Note: every value here is a machine-learned estimate of the named method's result; none was calculated or measured. Some random noise has been added.

If you need the interstitial trapping energy for the O interstitial attached to a dopant-vacancy complex of composition GeV in Si-I (remark: all defects neutral), surrogate HSE gives 2.8 eV.
Applied to the Li_{Ge}–Au_{i} complex in α-germanium, surrogate HSE gives the complex binding energy for neutral pair from neutral constituents (positive if bound) as 3.25 eV.
With surrogate r2SCAN+rVV10, the separation energy per unit area (after relaxation, impurity kept on the side that minimizes the energy) for the Ag(111)/Zr-terminated ZrB2(0001) interface after the addition of N at a coverage of 1/4 ML (remark: this method has passed no lab check, and failed one on pairs that react) is 2.3 J/m^2.
System: Mg on the Si sublattice at the plane of contact between Au (fcc) and Si(110) (remark: an idealized interface); functional: surrogate r²SCAN; segregation energy (dopant energy at the best interface site minus that inside the semiconductor): -3.5 eV.
Surrogate r²SCAN best-site segregation energy for a single Cu interstitial at the interface of a-SrO on SiGe(001) (remark: an idealized interface; a learned potential made the glass): about -0.8 eV.
Note that the surrogate HSE E_bind (positive means attraction) for neutral defects for vanadium on Zn's site next to interstitial Ru in wurtzite ZnO (P63mc) is 2.2 eV.
System: the H_i defect at the interface of NbAl3 on Si(001) (remark: an idealized interface); functional: surrogate r²SCAN; segregation energy per atom (most stable interface position minus a position inside the semiconductor): -0.59 eV.
Estimated binding energy for neutral defects (positive = bound) for As on S's site next to interstitial Cr in 2H-MoS2 (P63/mmc) (surrogate HSE): 1.7 eV.
Based on surrogate HSE, the binding energy of the added interstitial for an extra Mo atom between lattice sites held at a complex of one vacancy and two Al on adjoining lattice sites in diamond cubic Si (Fd-3m) (remark: all defects neutral) is estimated at 2.56 eV.
Turning to one F atom in an interstitial position at the interface of Si(001) with an overlayer of BaGe6 (relaxed from COD 4341768) (remark: an idealized interface), the surrogate r²SCAN dopant segregation energy (positive if the dopant prefers the semiconductor interior to every interface site) amounts to -2.8 eV.
Modelling the interface between In(101) and BaF2(111) containing C at an areal density of 6.1 nm^-2 (remark: not checked against measurements) with surrogate r²SCAN, one finds that the relaxed adhesion energy (work per area to split the interface, minimized over which surface keeps the impurity) is 0.35 J/m^2.
The surrogate HSE data give the incremental interstitial binding energy for a monovacancy with four In substituted in its first shell in Si-I after capturing the Cr_i defect (remark: all defects neutral) as 0.95 eV.
With exchange and correlation described by surrogate r2SCAN+rVV10, the work of separation (relaxed, with the impurity staying on whichever surface gives the lower energy) for a film of La(111) on Ti2N(101) with B at an areal density of 3.5 nm^-2 at the interface (remark: this method has passed no lab check, and failed one on pairs that react) is 2.9 J/m^2.
The surrogate HSE result for the pairing energy (energy released on pairing) for neutral pair from neutral constituents of an Y dopant on a Ge site adjacent to Fe in an interstitial position in zinc-blende SiGe (chemically ordered alloy) is 2.1 eV.
For the complex binding energy for neutral pair from neutral constituents (isolated defects minus complex) of Cr on Si's site next to interstitial Zn in zinc-blende SiGe (F-43m, an ordered alloy), surrogate HSE yields about 2.2 eV.
The attachment energy (one extra neutral interstitial joining a neutral cluster, positive if bound) that surrogate HSE assigns to a single Ta interstitial bound to the vacancy-dopant cluster C3V in diamond cubic Si (Fd-3m) is 5.11 eV.
The surrogate r²SCAN data give the relaxed work of separation for Zn(0001) in contact with LiGaO2(100) across an interface containing C at an areal density of 3.2 nm^-2 (remark: not checked against measurements) as 1.3 J/m^2.
